Estimated by a model fitted to DFT

Crystal & Space group & System & Functional & Remark & Result \\
\hline
4H-SiC & - & one Sb atom in place of a host Si atom directly beside substitutional Sc on the Si site & estimated HSE06 & shallow levels aren't counted & +1/0 thermodynamic level (from VBM) 0.16 eV \\
litharge-type SnO & - & substitutional Te on the O sublattice diffusing with a O vacancy with charge 0 & ML-predicted r2SCAN & - & long-range migration barrier 2.31 eV \\
monoclinic HfO2 & - & Mo on Hf's site next to Ta on Hf's site & surrogate HSE06 & shallow levels aren't counted & 0/-1 level, VBM-referenced 4.65 eV \\
quartz-type GeO2 & - & V_Ge defect with one Ba atom in place of a host Ge atom as its nearest neighbour & estimated HSE06 & shallow levels aren't counted & ε(-2/-3) referenced to the valence band edge 4.57 eV \\
monoclinic Ga2O3 & - & first-neighbour pair formed by Br at a site normally held by O and a single C interstitial & estimated HSE06 & - & binding energy of the pair in charge state +1 -0.03 eV \\
Si-I & - & nearest-neighbor pair of the Si vacancy and Li at a Si site & surrogate HSE06 & shallow levels aren't counted & transition level for +1/0 relative to the VBM 0.18 eV \\
cubic Y2O3 & - & P on the O sublattice directly beside substitutional C on the Y site & estimated HSE06 & - & fixed-charge binding energy (q = -2) 2.16 eV \\
α-quartz SiO2 & - & S_O-Y_Si pair & estimated HSE06 & - & binding energy, neutral complex from neutral partners 2.06 eV \\
C & Fd-3m & interstitial Mn beside an extra, interstitial Li atom & ML-HSE06 & - & pair binding energy (Li_i(+1) + Mn_i(+2) → Li_i–Mn_i(+3)) -1 eV \\
wurtzite GaN & P63mc & first-neighbour pair formed by substitutional Ge on the Ga site and interstitial Be & estimated HSE06 & shallow levels aren't counted & +3/+1 level relative to the VBM 2.68 eV \\
SiGe & F-43m & interstitial Zn diffusion, ordered zinc-blende, charge +1 & surrogate HSE06 & - & kinetic barrier to long-range diffusion 0.46 eV \\
ZnO & - & He interstitial [+2], wurtzite & surrogate r2SCAN & - & rate-limiting migration barrier 1.07 eV \\